Rough figures, taken from calculations and perturbed at random

monoclinic zirconium dioxide (P21/c, No. 14), calcium–carbon defect pair (Ca(Zr)–C(O)); approximate hybrid DFT (HSE06); binding energy E_b (positive if bound) for (C(O)-Ca(Zr)) (q = -1) from C(O) (q = +1) + Ca(Zr) (q = -2): 0.96 eV
silicon (Si), copper–tin defect pair (Cu(i)–Sn(Si)); approximate hybrid DFT (HSE06); binding energy E_b (positive if bound) for Fermi level at the conduction band minimum: -0.26 eV
β-silicon carbide, vacancy–vacancy defect pair (V(C)–V(C)); approximate hybrid DFT (HSE06); binding energy E_b (positive if bound) for (V(C)-V(C)) (q = +3) from V(C) (q = +1) + V(C) (q = +2): 0.17 eV
monoclinic hafnia (P21/c, No. 14), niobium–fluorine defect pair (Nb(Hf)–F(O)); approximate hybrid DFT (HSE06); binding energy E_b (positive if bound) for (F(O)-Nb(Hf)) (q = 0) from F(O) (q = +1) + Nb(Hf) (q = -1): 0.41 eV